Task: estimate the ML-r²SCAN+rVV10 result for a-Te0.48Se0.25Si0.16Ge0.11 (remark: a learned potential made the glass).
Answer: density (d) 4.55 g/cm3

Q: What does ML-r²SCAN+rVV10 give for a-Si0.88Bi0.12Ox (remark: a learned potential made the glass)?
A: The density (d) is 2.95 g/cm3.

Task: estimate the ML-r²SCAN+rVV10 result for a-Te0.44Si0.31Ge0.25 (remark: a learned potential made the glass).
Answer: density (d) 4.60 g/cm3

Task: estimate the ML-r²SCAN+rVV10 result for a-Y0.84Ta0.16Ox (remark: a learned potential made the glass).
Answer: density (d) 5.80 g/cm3

Q: What does ML-r²SCAN give for a-N0.45Ni0.42Zr0.13 (remark: a learned potential made the glass)?
A: The density (d) is 6.14 g/cm3.

Q: What does ML-r²SCAN+rVV10 give for a-Al0.54Zn0.37Zr0.09O1.36 (remark: a learned potential made the glass)?
A: The density (d) is 4.13 g/cm3.

Q: What does ML-r²SCAN+rVV10 give for a-Te0.35Zr0.26Se0.24Sb0.15 (remark: a learned potential made the glass)?
A: The density (d) is 5.53 g/cm3.

Q: What does ML-r²SCAN+rVV10 give for a-S0.59Sr0.35Te0.06 (remark: a learned potential made the glass)?
A: The density (d) is 3.90 g/cm3.